* LaSiSbSeO₈ (I2₁2₁2₁): ML-r2SCAN+rVV10 Young's modulus (Y) 115 GPa
* RbMg₃Ti₂InO₉ (P1̄): ML-r2SCAN shifted to the HSE06 gap ideal solar cell efficiency for a 0.5 μm thick absorber with direct absorption only 0.0 %
* AgIn₅ (P6₃/mcm): ML-r2SCAN absorption cross section per unit volume of a small sphere in water from 400 to 700 nm 4.22 μm²/μm³
* Li₂RuF₆ (P4̄m2): ML-r2SCAN0, of the electrons alone, at long wavelengths birefringence magnitude 0.019
* Hf2ZrTi12P10N5 (C2/m): ML-r2SCAN Debye characteristic temperature 615 K
* MgY₂SnO₆ (P2₁): ML-r2SCAN+rVV10 magnetic moment 0.000 μ_B/atom
* NiPd₃Si₄ (Pmc2₁): ML-r2SCAN absorptive part of the interband relative permittivity at 2 eV 17.7
* Mg2Pd3Ga4Sn (P-4m2): ML-r2SCAN absorptive part of the interband relative permittivity at 1.5 eV 25.2